Ni2Al in Fd-3m / ML-r²SCAN / highest phonon frequency 372 cm-1